Estimated by a model fitted to DFT

- R-3m Y2C(0001) on P6_3/mmc Lu(0001): estimated r2SCAN+rVV10 work of separation 2.24 J/m²
- Fd-3m YRh2(111) on Pm-3m NbRh3(100): estimated r2SCAN+rVV10 work of separation 4.05 J/m²
- Pnnm CrB4(001) on Pm-3m FeCo(110): estimated r2SCAN+rVV10 work of separation 4.83 J/m²
- Im-3m V(100) on Fm-3m Pb(100): estimated r2SCAN+rVV10 work of separation 2.11 J/m²